Estimates from a network trained on simulations for real and hypothetical materials.

| compound | space group | case | functional | remark | result |
|---|---|---|---|---|---|
| (011)-oriented Co2WC2 surface | Pnma | - | ML-GGA-PBEsol | - | work function 4.8 eV |
| Mg3U5GeS12 | Pmmn | - | ML-r2SCAN+rVV10 | - | plasma frequency 0.7 eV |
| Ta9Fe52Sn3 | Pm-3m | - | ML-r²SCAN | - | estimated band gap 0.0 eV |
| Y2TlGe3Te12 | P-1 | - | ML-HSE06+D3 | - | energy of formation -0.5 eV/atom |
| LaMgCo2P2 | P-3m1 | - | ML-r²SCAN | - | plasma frequency 3.3 eV |
| artroeite (PbAl(OH)2F3) | - | - | ML-r²SCAN | - | electronic permittivity by r2SCAN 2.8 |
| interface between amorphous Ge0.7Ta0.3O2.15 and AlGaAs2 | - | - | ML-r2SCAN with hybrid band edges | a learned potential made the glass; this method failed a lab check | electron barrier 0.5 eV |
| Na2SnTeO6 | P-31c | at 300 K | ML-r²SCAN | - | isotopically pure lattice thermal conductivity 6 W/(m K) |
| Ag2Al2TeSe3 | C2 | As on Se's site, in the growth that favours it most | ML-r2SCAN+rVV10 with HSE06 band edges | further charges may be stable | formation energy with Fermi level in mid gap 0.8 eV |
| Ba7SbS5 | Cmcm | Ba/Sb site exchange, charge: 0 | ML-r²SCAN | - | energy to exchange two nearby atoms 4.6 eV |
| tetragonal LaOF(001)/orthorhombic Ag2SO4(001) heterointerface | - | - | ML-r2SCAN+rVV10 with HSE06 band edges | - | valence offset (film less substrate) 0.1 eV |
| (101)-oriented Ag2Au surface | P4/mnc | - | ML-r²SCAN | - | work function 4.5 eV |